Q: What does ML-r2SCAN give for Ni and Si on each other's sites in CaNiSi2 [Cmcm] (charge: 0)?
A: The formation energy of a pair of neighbouring anti-site defects is 0.70 eV.

Task: estimate the ML-r²SCAN+rVV10 result for rhombohedral Bi$_{3}$Se$_{4}$(0001) deposited on antiperovskite Ti$_{3}$AlC(110) (remark: this method failed a lab check).
Answer: ideal work of separation 3.56 J m⁻²

Q: What does ML-r2SCAN give for oxygen [Im$\bar{3}$m] (at 300 K)?
A: The isotopically pure κ$_{ph}$ is 14.0 W/(m·K).

Task: estimate the ML-PBEsol result for ZnHf4Se3 [P63/mmc].
Answer: ΔE$_{f}$ -0.93 eV/atom

Task: estimate the ML-DD-r²SCANH with spin-orbit coupling result for PbCa5Cd12O6S12 [Cm].
Answer: predicted bandgap energy 2.45 eV

Q: What does ML-r²SCAN+rVV10 with HSE06 band edges give for trigonal MgBr$_{2}$(0001)/cubic KBr(110)?
A: The VBO (film relative to the substrate) is -1.27 eV.

Q: What does ML-r²SCAN+rVV10 give for a-Si$_{0.71}$Ba$_{0.23}$Al$_{0.06}$O$_{1.74}$ (remark: a learned potential made the glass)?
A: The Young's modulus (Y) is 57 GPa.

Task: estimate the ML-r2SCAN result for W3Ni [P2/m].
Answer: shear modulus G 124 GPa

Task: estimate the ML-r2SCAN result for ZnCu3Pd2O8 [Pbam].
Answer: incompressibility 170 GPa

Task: estimate the ML-r²SCAN with hybrid band edges result for the GaAs/La$_{0.6}$Al$_{0.4}$O$_{1.5}$ interface (remark: a learned potential made the glass; this method failed a lab check).
Answer: CBO (insulator relative to the semiconductor) 2.17 eV

Q: What does ML-r2SCAN give for the La-Co-Ga compound LaCo$_{2}$Ga$_{2}$ [P4/nmm]?
A: The electron-phonon resistivity at 300 K is 90 micro-ohm cm.

Q: What does ML-r²SCAN+rVV10 give for silver cadmium tin selenide (Ag$_{2}$CdSnSe$_{4}$) [I$\bar{4}$2m] (remark: without LO-TO splitting)?
A: The top zone-centre optical mode is 230 1/cm.